| Crystal | Symmetry | Functional | Unscreened plasma energy (minimum over polarisation directions) [eV] |
|---|---|---|---|
| Mg24Si3Sn2Pd4 | C2/m | ML-r2SCAN | 3.24 |
| Sm4AuTe3 | Cmmm | ML-r2SCAN+rVV10 | 2.31 |
| CrMg5Co2 | I4/mmm | ML-r2SCAN | 3.00 |
| Sc5Al4In2RuAu3 | P-6m2 | ML-r2SCAN | 2.22 |
| Ga2Ni17SnGe | P2_1/c | ML-r2SCAN | 3.01 |
| Ca3Pd2P4 | C2/m | ML-r2SCAN | 1.80 |
| Ir5In2B4 | Cm | ML-r2SCAN | 2.03 |
| Y3Au4In2 | C2/m | ML-r2SCAN | 3.37 |
| Ba5AgZn4 | P4/mmm | ML-r2SCAN | 3.75 |
| VCo6Al5 | R3m | ML-r2SCAN | 1.69 |
| CaNiCu4 | P-6m2 | ML-r2SCAN | 4.32 |
| Sc6IrRh5 | Immm | ML-r2SCAN | 3.87 |
| Nb2Ru3In | P4/mmm | ML-r2SCAN | 1.53 |
| Si2ZnPt | Cmmm | ML-r2SCAN | 3.69 |
| Zr8Ta7Zn32Mo | Amm2 | ML-r2SCAN | 1.85 |
| Ca3Zn2 | P42/mnm | ML-r2SCAN | 2.50 |
| CaRu6SiP3 | P-6m2 | ML-r2SCAN | 2.55 |
| CaNi2IrAl4 | P-3 | ML-r2SCAN | 2.74 |
| Y3C2S | P1 | ML-r2SCAN | 1.17 |
| ScTaC2 | Pnma | ML-r2SCAN | 2.56 |
| Zn3In2Ag3Ir16 | P-1 | ML-r2SCAN | 2.28 |
| HfLaCr14 | Cmmm | ML-r2SCAN | 1.05 |
| Zr2Ni3AuAl2 | P-1 | ML-r2SCAN | 2.26 |
| LaNiCuAl | P6mm | ML-r2SCAN | 3.34 |